# ML estimates for materials that may not exist (not calculations)

We ran ML-r2SCAN on chromium in platinum at 450 K and found that its free energy of grain boundary segregation is 0.06 eV.

We ran ML-r2SCAN on Tc in Ta at 450 K and found that its free energy of grain boundary segregation is -0.21 eV.

When sulfur in ruthenium at 750 K is calculated with ML-r2SCAN, the free energy of grain boundary segregation is -1.64 eV.

We ran ML-r2SCAN on fluorine in nickel at 900 K and found that its free energy of grain boundary segregation is -1.40 eV.